# Estimates from a network trained on simulations for possibly hypothetical materials (not simulated directly)

We ran ML-r²SCAN on trigonal InMgSi (01-11) (P-3m1, #164) and found that its surface energy is 0.51 J/m².
When rhombohedral Mg4TeS3 (11-20) (R3m, #160) is calculated with ML-r²SCAN, the surface energy is 0.49 J/m².
We ran ML-r²SCAN+rVV10 on tetragonal Ga2Ru2YB (001) (P4/mmm, #123) and found that its surface energy is 1.85 J/m².
When the (001) surface of Ag4In4(TeO4)(SO4)7 (Cm) is calculated with ML-r²SCAN, the surface energy is 0.34 J/m².